Properties predicted by machine learning

Dy₂K₂P₁₁ (C2/m), (51-2) face
functional: ML-r2SCAN
remark: 4f levels left out
IP: 4.1 eV

PdCs₄P₂Se₈ (P2₁/c), (100) face
functional: ML-r2SCAN
IP: 4.3 eV

MgHg2ZnTe4 (I-4), (210) surface
functional: ML-r²SCAN+rVV10
IP: 5.5 eV

La₂C₃N₆ (C2/m), (100) face
functional: ML-r²SCAN+rVV10
IP: 5.4 eV

Ta₂Sc₃PS₃O₉ (P2₁), (10-1) face
functional: ML-r2SCAN
IP: 6.0 eV

trititanium tetranitride (Pnma), (102) face
functional: ML-r²SCAN+D4
IP: 5.6 eV

zinc metaarsenite (P4₂/mbc), (110) face
functional: ML-r²SCAN+U
IP: 6.7 eV

ZrPb₂O₅ (P2₁), (001) face
functional: ML-r²SCAN+rVV10
IP: 6.1 eV